Formula & Space group & Method & Spin splitting Δ$_{CB}$ [meV] \\
\hline
Ca$_4$Al$_2$InSb$_3$As$_2$ & Pnma & ML-r²SCAN + spin-orbit coupling & 0.0 \\
LiCoS$_2$ & R-3m & ML-r²SCAN + spin-orbit coupling & 0.0 \\